Surrogate-model predictions

| Crystal | Theory | Remark | Work of separation [J/m²] |
|---|---|---|---|
| Nb3Ge (100)/ZrRh3 (100) stack | ML-estimated r2SCAN+rVV10 | - | 5.43 |
| NbRh3 (110)/RuTe2 (110) stack | ML-estimated r2SCAN+rVV10 | this method failed a lab check: work of separation | 3.2 |